Estimates, from a fitted model

# ML-estimated melting temperature T_m [K]; ML-estimated thermal conductivity k [W/(m K)]
PdS2Cl6 is 390 2.06
Rb3LaF6 is 1217 1.19
Co5Hf3F22 is 1207 2.05
rhombohedral ZrAg8O6 (R-3, #148) is 1232 0.90
Pd5Si3 is 1450 20.5
Ca2Ga is 1049 3.58
Y3Se4 is 1967 3.37
Ir3B5 is 1811 29.0
hexagonal SnBr3 (P6_3/m, #176) is 373 0.63
Zr2Bi3F17 is 862 0.91
Yb2Al is 1050 3.96
Ti3H5N2OCl is 1031 3.24
SrAl5 is 1120 27.6
CLiOSe is 614 2.46
Ni3Al2Te2 is 1234 12.8
TcClO4 is 421 2.54